# Surrogate-model predictions for real and hypothetical materials (not first-principles results)

Calculations on the β-Al₀.₂₅In₀.₂₅Ga₁.₅O₃–β-(Al₀.₇₅Ga₀.₂₅)₂O₃ heterointerface, strained to β-Al₀.₇₅In₀.₂₅GaO₃ (010) with an ML model of a dielectric-dependent hybrid with spin–orbit coupling (remark: this method failed a lab check) yield an E_v(β-Al₀.₂₅In₀.₂₅Ga₁.₅O₃) - E_v(β-Al₁.₅Ga₀.₅O₃) of 0.2 eV.
With an ML model of a dielectric-dependent hybrid with spin–orbit coupling, we obtain for the β-Al₁.₂₅In₀.₅Ga₀.₂₅O₃–β-AlIn₀.₅Ga₀.₅O₃ heterointerface, strained to β-AlGaO₃ (001) (remark: this method failed a lab check) an E_v(β-Al₁.₂₅In₀.₅Ga₀.₂₅O₃) - E_v(β-AlIn₀.₅Ga₀.₅O₃) of -0.1 eV.
With an ML model of a dielectric-dependent hybrid with spin–orbit coupling, we obtain for β-Al0.25In0.5Ga1.25O3/β-Al0.75In0.5Ga0.75O3 on β-Al0.5Ga1.5O3(010) (remark: this method failed a lab check) an E_v(β-Al₀.₂₅In₀.₅Ga₁.₂₅O₃) - E_v(β-Al₀.₇₅In₀.₅Ga₀.₇₅O₃) of 0.1 eV.
With an ML model of a dielectric-dependent hybrid with spin–orbit coupling, we obtain for the LaAl₀.₇₅Lu₀.₂₅O₃–PbSn₀.₅Ti₀.₅O₃ heterointerface, strained to Sr₀.₅Pb₀.₅Hf₀.₇₅Sn₀.₂₅O₃ (001) (remark: this method failed a lab check) an E_v(LaAl₀.₇₅Lu₀.₂₅O₃) - E_v(PbSn₀.₅Ti₀.₅O₃) of -0.5 eV.
Calculations on the La₀.₅Bi₀.₅Al₀.₇₅Sc₀.₂₅O₃–Ba₀.₅Pb₀.₅TiO₃ heterointerface, strained to K₀.₅Na₀.₅Ta₀.₇₅Nb₀.₂₅O₃ (001) with an ML model of a dielectric-dependent hybrid with spin–orbit coupling (remark: this method failed a lab check) yield an E_v(La₀.₅Bi₀.₅Al₀.₇₅Sc₀.₂₅O₃) - E_v(Ba₀.₅Pb₀.₅TiO₃) of -0.6 eV.
Calculations on the LaScO₃–Ba₀.₅Sr₀.₅HfO₃ heterointerface, strained to K₀.₅Ag₀.₅TaO₃ (001) with an ML model of a dielectric-dependent hybrid with spin–orbit coupling (remark: this method failed a lab check) yield an E_v(LaScO₃) - E_v(Ba₀.₅Sr₀.₅HfO₃) of 0.5 eV.
With an ML model of a dielectric-dependent hybrid with spin–orbit coupling, we obtain for the NaNbO₃–SrSnO₃ heterointerface, strained to KSbO₃ (001) (remark: this method failed a lab check) an E_v(NaNbO₃) - E_v(SrSnO₃) of 0.7 eV.
With an ML model of a dielectric-dependent hybrid with spin–orbit coupling, we obtain for the β-Al₁.₂₅In₀.₂₅Ga₀.₅O₃–β-AlIn₀.₂₅Ga₀.₇₅O₃ heterointerface, strained to β-In₀.₂₅Ga₁.₇₅O₃ (010) (remark: this method failed a lab check) an E_v(β-Al₁.₂₅In₀.₂₅Ga₀.₅O₃) - E_v(β-AlIn₀.₂₅Ga₀.₇₅O₃) of -0.1 eV.
With an ML model of a dielectric-dependent hybrid with spin–orbit coupling, we obtain for the LaGa₀.₂₅Y₀.₇₅O₃–LaYO₃ heterointerface, strained to LaInO₃ (001) (remark: this method failed a lab check) an E_v(LaGa₀.₂₅Y₀.₇₅O₃) - E_v(LaYO₃) of 0.0 eV.
Calculations on the β-(Al₀.₆₂₅Ga₀.₃₇₅)₂O₃–β-Al₀.₂₅In₀.₅Ga₁.₂₅O₃ heterointerface, strained to β-Al₁.₅In₀.₅O₃ (001) with an ML model of a dielectric-dependent hybrid with spin–orbit coupling (remark: this method failed a lab check) yield an E_v(β-Al₁.₂₅Ga₀.₇₅O₃) - E_v(β-Al₀.₂₅In₀.₅Ga₁.₂₅O₃) of -0.4 eV.
Calculations on the PbTiO₃–BiGaO₃ heterointerface, strained to LSAT (001) with an ML model of a dielectric-dependent hybrid with spin–orbit coupling (remark: this method failed a lab check) yield an E_v(PbTiO₃) - E_v(BiGaO₃) of 0.3 eV.
With an ML model of a dielectric-dependent hybrid with spin–orbit coupling, we obtain for β-Al0.5In0.5GaO3/β-Al1.5Ga0.5O3 on β-Al1.25In0.5Ga0.25O3(001) (remark: this method failed a lab check) an E_v(β-Al₀.₅In₀.₅GaO₃) - E_v(β-Al₁.₅Ga₀.₅O₃) of 0.5 eV.
Calculations on the KNbO₃–Sr₀.₅Ca₀.₅ZrO₃ heterointerface, strained to NdScO₃ (001) with an ML model of a dielectric-dependent hybrid with spin–orbit coupling (remark: this method failed a lab check) yield an E_v(KNbO₃) - E_v(Sr₀.₅Ca₀.₅ZrO₃) of 0.6 eV.
Calculations on the Sr₀.₅Pb₀.₅Zr₀.₇₅Ti₀.₂₅O₃–SrHf₀.₅Ti₀.₅O₃ heterointerface, strained to KTa₀.₇₅Nb₀.₂₅O₃ (001) with an ML model of a dielectric-dependent hybrid with spin–orbit coupling (remark: this method failed a lab check) yield an E_v(Sr₀.₅Pb₀.₅Zr₀.₇₅Ti₀.₂₅O₃) - E_v(SrHf₀.₅Ti₀.₅O₃) of 1.1 eV.
Calculations on the β-(In₀.₁₂₅Ga₀.₈₇₅)₂O₃–β-AlGaO₃ heterointerface, strained to β-Al₀.₂₅Ga₁.₇₅O₃ (2̄01) with an ML model of a dielectric-dependent hybrid with spin–orbit coupling (remark: this method failed a lab check) yield an E_v(β-In₀.₂₅Ga₁.₇₅O₃) - E_v(β-AlGaO₃) of 0.3 eV.
Calculations on the β-Al₁.₅In₀.₂₅Ga₀.₂₅O₃–β-Al₀.₅In₀.₅GaO₃ heterointerface, strained to β-Ga₂O₃ (2̄01) with an ML model of a dielectric-dependent hybrid with spin–orbit coupling (remark: this method failed a lab check) yield an E_v(β-Al₁.₅In₀.₂₅Ga₀.₂₅O₃) - E_v(β-Al₀.₅In₀.₅GaO₃) of -0.6 eV.
Calculations on the PbHfO₃–BaZrO₃ heterointerface, strained to SrHf₀.₇₅Ti₀.₂₅O₃ (001) with an ML model of a dielectric-dependent hybrid with spin–orbit coupling (remark: this method failed a lab check) yield an E_v(PbHfO₃) - E_v(BaZrO₃) of 1.2 eV.
Calculations on the K₀.₅Ag₀.₅NbO₃–BaTiO₃ heterointerface, strained to KTaO₃ (001) with an ML model of a dielectric-dependent hybrid with spin–orbit coupling (remark: this method failed a lab check) yield an E_v(K₀.₅Ag₀.₅NbO₃) - E_v(BaTiO₃) of 0.1 eV.
Calculations on the Ba₀.₅Pb₀.₅Zr₀.₅Hf₀.₅O₃–BaSnO₃ heterointerface, strained to LaScO₃ (001) with an ML model of a dielectric-dependent hybrid with spin–orbit coupling (remark: this method failed a lab check) yield an E_v(Ba₀.₅Pb₀.₅Zr₀.₅Hf₀.₅O₃) - E_v(BaSnO₃) of 1.1 eV.
With an ML model of a dielectric-dependent hybrid with spin–orbit coupling, we obtain for the PbHf₀.₇₅Ge₀.₂₅O₃–La₀.₅Bi₀.₅Sc₀.₅Lu₀.₅O₃ heterointerface, strained to SrZr₀.₂₅Sn₀.₇₅O₃ (001) (remark: this method failed a lab check) an E_v(PbHf₀.₇₅Ge₀.₂₅O₃) - E_v(La₀.₅Bi₀.₅Sc₀.₅Lu₀.₅O₃) of -0.1 eV.
With an ML model of a dielectric-dependent hybrid with spin–orbit coupling, we obtain for the β-(Al₀.₇₅In₀.₂₅)₂O₃–β-(Al₀.₇₅Ga₀.₂₅)₂O₃ heterointerface, strained to β-Al₀.₇₅In₀.₂₅GaO₃ (010) (remark: this method failed a lab check) an E_v(β-Al₁.₅In₀.₅O₃) - E_v(β-Al₁.₅Ga₀.₅O₃) of -0.1 eV.
With an ML model of a dielectric-dependent hybrid with spin–orbit coupling, we obtain for the β-(Al₀.₆₂₅Ga₀.₃₇₅)₂O₃–β-Al₀.₇₅In₀.₂₅GaO₃ heterointerface, strained to β-Al₀.₂₅Ga₁.₇₅O₃ (010) (remark: this method failed a lab check) an E_v(β-Al₁.₂₅Ga₀.₇₅O₃) - E_v(β-Al₀.₇₅In₀.₂₅GaO₃) of -0.1 eV.
Calculations on the β-(Al₀.₃₇₅Ga₀.₆₂₅)₂O₃–β-(Al₀.₆₂₅Ga₀.₃₇₅)₂O₃ heterointerface, strained to β-Al₀.₂₅In₀.₂₅Ga₁.₅O₃ (2̄01) with an ML model of a dielectric-dependent hybrid with spin–orbit coupling (remark: this method failed a lab check) yield an E_v(β-Al₀.₇₅Ga₁.₂₅O₃) - E_v(β-Al₁.₂₅Ga₀.₇₅O₃) of 0.2 eV.
Calculations on the β-(In₀.₁₂₅Ga₀.₈₇₅)₂O₃–β-(Al₀.₇₅Ga₀.₂₅)₂O₃ heterointerface, strained to β-Al₀.₇₅In₀.₂₅GaO₃ (2̄01) with an ML model of a dielectric-dependent hybrid with spin–orbit coupling (remark: this method failed a lab check) yield an E_v(β-In₀.₂₅Ga₁.₇₅O₃) - E_v(β-Al₁.₅Ga₀.₅O₃) of 0.5 eV.
Calculations on the KTa₀.₂₅Sb₀.₇₅O₃–Sr₀.₅Ca₀.₅ZrO₃ heterointerface, strained to BaTi₀.₅Ge₀.₅O₃ (001) with an ML model of a dielectric-dependent hybrid with spin–orbit coupling (remark: this method failed a lab check) yield an E_v(KTa₀.₂₅Sb₀.₇₅O₃) - E_v(Sr₀.₅Ca₀.₅ZrO₃) of -0.2 eV.
Calculations on the NaSbO₃–Ca₀.₅Pb₀.₅SnO₃ heterointerface, strained to Ba₀.₅Ca₀.₅TiO₃ (001) with an ML model of a dielectric-dependent hybrid with spin–orbit coupling (remark: this method failed a lab check) yield an E_v(NaSbO₃) - E_v(Ca₀.₅Pb₀.₅SnO₃) of -1.6 eV.
Calculations on the Sr₀.₅Ca₀.₅HfO₃–KNbO₃ heterointerface, strained to SrTiO₃ (001) with an ML model of a dielectric-dependent hybrid with spin–orbit coupling (remark: this method failed a lab check) yield an E_v(Sr₀.₅Ca₀.₅HfO₃) - E_v(KNbO₃) of -0.2 eV.
With an ML model of a dielectric-dependent hybrid with spin–orbit coupling, we obtain for the SrTiO₃–Ba₀.₅Pb₀.₅Hf₀.₂₅Ti₀.₇₅O₃ heterointerface, strained to SrTiO₃ (001) (remark: this method failed a lab check) an E_v(SrTiO₃) - E_v(Ba₀.₅Pb₀.₅Hf₀.₂₅Ti₀.₇₅O₃) of -0.6 eV.
With an ML model of a dielectric-dependent hybrid with spin–orbit coupling, we obtain for β-Sc1.25Lu0.75O3/β-Al0.75In0.5Ga0.75O3 on β-Al0.5Ga1.5O3(001) (remark: this method failed a lab check) an E_v(β-Sc₁.₂₅Lu₀.₇₅O₃) - E_v(β-Al₀.₇₅In₀.₅Ga₀.₇₅O₃) of 0.4 eV.
Calculations on the Ba₀.₅Sr₀.₅TiO₃–La₀.₅Y₀.₅ScO₃ heterointerface, strained to BaTiO₃ (001) with an ML model of a dielectric-dependent hybrid with spin–orbit coupling (remark: this method failed a lab check) yield an E_v(Ba₀.₅Sr₀.₅TiO₃) - E_v(La₀.₅Y₀.₅ScO₃) of 0.3 eV.
Calculations on the Ba₀.₅Ca₀.₅TiO₃–BaTiO₃ heterointerface, strained to SrTiO₃ (001) with an ML model of a dielectric-dependent hybrid with spin–orbit coupling (remark: this method failed a lab check) yield an E_v(Ba₀.₅Ca₀.₅TiO₃) - E_v(BaTiO₃) of -0.2 eV.
Calculations on the Sr₀.₅Ca₀.₅SnO₃–BaSn₀.₂₅Ti₀.₇₅O₃ heterointerface, strained to K₀.₅Ag₀.₅TaO₃ (001) with an ML model of a dielectric-dependent hybrid with spin–orbit coupling (remark: this method failed a lab check) yield an E_v(Sr₀.₅Ca₀.₅SnO₃) - E_v(BaSn₀.₂₅Ti₀.₇₅O₃) of -0.7 eV.